In place of calculations or measurements, all entries below give a machine-learned model's estimate of what the named method would yield. Some random noise has been added.

Using ML-DFT-HSE06, we find that the binding energy (positive if they attract) (between neutral defects) for a nearest-neighbor Mn_Ge–Au_Ge pair in zincblende Si₀.₅Ge₀.₅ (long-range-ordered alloy) is 0.6 eV.
In ML-DFT-r2SCAN, the segregation energy per atom (most stable interface position minus a position inside the semiconductor) associated with an interface between ScAs and Si(001) containing substitutional Bi (remark: an idealized interface) is about -1.09 eV.
For the Zn(0001)/scheelite-type SrMoO4(001) stack with 3.4 atoms of C per square nanometre between the layers (remark: this method failed a lab check: a work of adhesion's change between two substrates), the ML-r²SCAN+rVV10 relaxed interfacial work of separation is 0.4 J/m^2.
Turning to P on O's site next to interstitial Fe in wurtzite BeO (P63mc), the ML-DFT-HSE06 pair binding energy for neutral pair from neutral constituents (positive means attraction) amounts to 5.8 eV.
For a vacancy of Ti next to Ca on Ti's site in tetragonal SrTiO3 (I4/mcm), the association energy for neutral pair from neutral constituents (energy cost of separating the pair) at the ML-DFT-HSE06 level of theory is -0.62 eV.
When vanadium on Zn's site next to interstitial Cl in ZnTe (F-43m) is treated with ML-DFT-HSE06, the pair binding energy (positive if bound) for neutral defects is about 2.76 eV.
With exchange and correlation described by ML-DFT-HSE06, the total neutral-cluster binding energy for a vacancy with one Sn and three S on neighbouring lattice sites in diamond-cubic Ge is about 6.9 eV.
When the $\mathrm{B_{Si}}$–$\mathrm{Ge_{Si}}$ complex in alpha-quartz silica (P3$_{2}$21, no. 154) is treated with ML-DFT-HSE06, the binding energy E$_{b}$ for neutral pair from neutral constituents (positive = bound) is 1.74 eV.
For the zirconium-iron pair (Zr<sub>i</sub>–Fe<sub>i</sub>) in zinc-blende SiGe (compositionally ordered alloy), ML-DFT-HSE06 gives the binding energy (positive means attraction) for neutral pair from neutral constituents as 1.26 eV.
At the ML-DFT-HSE06 level, the association energy for neutral pair from neutral constituents (positive = bound) for substitutional titanium on the aluminum site paired with interstitial molybdenum in alpha-Al2O3 (R-3c) is 2.1 eV.
For Hf at an interstitial site at the interface that Si(111) forms with ScSi (remark: an idealized interface), the ML-DFT-r2SCAN solute segregation energy (energy with the dopant at its preferred interface site less that with it in the semiconductor) is about -1.29 eV.
Result for the interface between Ga(010) and rutile-type MgF2(100) containing H at 2.7 atoms per nm² (remark: this method failed a lab check: a work of adhesion's change between two substrates), ML-r²SCAN+rVV10 level, relaxed interfacial work of separation: about 0.24 J/m^2.
The ML-DFT-r2SCAN segregation energy (energy change on moving the dopant from inside the semiconductor to its most stable interface site) for substitutional N on the Si site at the SiGe(110) face beneath a layer of Ti5Ge3 (Mn5Si3 type) (remark: an idealized interface) is -4.0 eV.
We report the ML-DFT-HSE06 complex binding energy (neutral pair from neutral constituents, energy cost of separating the pair) for the F_{O}–Fe_{Be} pair in bromellite (BeO) as about 1.39 eV.
Modelling the Rh(001)/fluorite-type ThO2(111) stack with an amount of Si equivalent to 0.40 ML between the layers (remark: this method failed a lab check: a work of adhesion's change between two substrates) with ML-r²SCAN+rVV10, one finds that the relaxed work of separation (impurity left on the energetically preferred surface) is 1.4 J/m^2.
